Surrogate-model predictions

Crystal & Space group & Case & Functional & Result \\
\hline
wurtzite GaN & No. 186 & complex of a S-on-N substitution and a Be interstitial (S_N–Be_i) & ML-predicted HSE06 & binding energy of the complex (positive if bound) for n-type limit, EF = Ec -0.38 eV \\
zinc-blende InP & No. 216 & complex of an Ag-on-In substitution and a B-on-In substitution (Ag_In–B_In) & ML-estimated HSE06 & binding energy of the complex (positive if bound) for neutral defects 0.17 eV \\
zinc-blende GaAs & - & complex of a C-on-As substitution and a Ti-on-Ga substitution (C_As–Ti_Ga) & surrogate HSE06 & binding energy of the complex (positive if bound) for neutral defects 1.05 eV \\
zinc-blende GaSb & - & complex of a Lu-on-Ga substitution and a Sr-on-Ga substitution (Lu_Ga–Sr_Ga) & ML-predicted HSE06 & binding energy of the complex (positive if bound) for neutral defects 0.01 eV \\